Please note that all values here are machine-learned estimates of the indicated method's results, not actual calculations or measurements. Some random noise has been added.

Note that the estimated HSE06 interstitial trapping energy for a single H interstitial held at a vacancy decorated with four Mg on adjacent substitutional sites in germanium (remark: all defects neutral) is 2.7 eV.
For a single Nb interstitial attached to a vacancy decorated with two As on adjacent substitutional sites in Si, the estimated HSE06 sequential binding energy (energy with which the preformed neutral cluster holds one further neutral interstitial) is 2.5 eV.
As for the defect formed when a vacancy on the Si sublattice captures an interstitial F atom in SiGe (F-43m) (remark: all defects neutral), the pairwise binding energy with estimated HSE06 comes out at 1.8 eV.
Checked the estimated HSE06 interstitial trapping energy for a monovacancy with two As substituted in its first shell in Ge (Fd-3m) after capturing an extra Ru atom between lattice sites (remark: all defects neutral) and got 3.6 eV.
Estimated HSE06 puts the binding energy (separated minus paired, all defects neutral) for the nearest-neighbour pair of Be on the Si sublattice and the Ge_Si substitutional defect in Si (Fd-3m) at 0.7 eV.
If you need the pair binding energy (neutral charge states, negative if unbound) for germanium containing an extra F atom between lattice sites and interstitial Fe as nearest neighbours, estimated HSE06 gives about 0.86 eV.
The total complex binding energy (summed formation energies of the neutral constituents minus that of the neutral cluster) that estimated HSE06 assigns to a single PAs3V defect in Ge is about 5.8 eV.
Next is an interstitial Ni atom attached to a vacancy with two P on neighbouring lattice sites in germanium, where estimated HSE06 puts the capture energy (drop in energy on adding one neutral interstitial to the neutral cluster) at about 4.0 eV.
Within estimated HSE06, the binding energy (separated minus paired, all defects neutral) for a single C interstitial paired with Ta at an interstitial site at nearest-neighbour distance in SiGe (F-43m) comes to about 1.8 eV.
With exchange and correlation described by estimated HSE06, the binding energy (energy released when two neutral defects form a neutral pair) for substitutional Na on the Si site with substitutional Zr on the Si site as its nearest neighbour in SiGe, ordered as zinc blende (the real alloy is random) is about 2.1 eV.
For a system consisting of Co occupying one Si site as a nearest neighbour of substitutional B on the Si site in Si (remark: all defects neutral), the estimated HSE06 defect-pair binding energy is -0.1 eV.
If you need the defect-pair binding energy (all species neutral, positive for attraction) for the nearest-neighbour configuration of the Al_Si substitutional defect and one Cu atom in place of a host Ge atom in SiGe, ordered as zinc blende (the real alloy is random), estimated HSE06 gives about 0.8 eV.
